Surrogate-model predictions

estimated HSE06 gives C on Si's site next to interstitial Fe in alpha-quartz SiO2 (P3221) a binding energy (positive if they attract) (C_Si(-2) + Fe_i(0) → C_Si–Fe_i(-2)) of 2.2 eV. ML-estimated r²SCAN predicts that Cr migration by the vacancy mechanism in TaN (P-6m2) (WC-type, on N's site, paired with a vacancy of N) has a migration barrier of 4.82 eV. estimated HSE06 gives migration of the Nb interstitial in GaAs (gallium arsenide) (triply positive) a migration barrier of 1.7 eV. surrogate HSE06 gives a complex of C at the Hf position and interstitial Co in monoclinic hafnium oxide a binding energy (positive if they attract) (between neutral defects) of 2.24 eV. ML-HSE06 gives Ag on In's site next to Ni on In's site in zinc-blende InP (F-43m) a binding energy (positive if they attract) (Ag_In(-1) + Ni_In(-1) → Ag_In–Ni_In(-2)) of 0 eV. ML-estimated r²SCAN predicts that migration of the Ag interstitial in Si (silicon) (net charge 0) has a migration barrier of 0.4 eV. surrogate HSE06 gives a complex of C at the O position and an O self-interstitial in monoclinic zirconia (P21/c) (remark: shallow levels aren't counted) a transition level above valence band (+4/+2) of 2.6 eV. ML-estimated HSE06 predicts that a complex of Ca at the In position and Sn at the In position in InGaZnO4 (IGZO) (P2/m) (an ordered alloy) has a binding energy (positive if they attract) (Fermi level at the conduction band's bottom) of 0.4 eV. ML-predicted r²SCAN gives I migration by the interstitial mechanism in SnO2 (P42/mnm) (rutile, charge +1) a migration barrier of 0.67 eV. estimated r²SCAN gives v_O-mediated P_O diffusion in MgO (magnesium oxide) (singly negative) a migration barrier of 4.95 eV. ML-HSE06 predicts that a complex of Au at the Si position and Cl at the C position in 3C-silicon carbide (remark: shallow levels aren't counted) has a transition level above valence band (0/-1) of 2.08 eV. ML-HSE06 predicts that migration of the Be interstitial in CaF2 (calcium fluoride) (Fm-3m) (fluorite-type, net charge 0) has a migration barrier of 0.78 eV.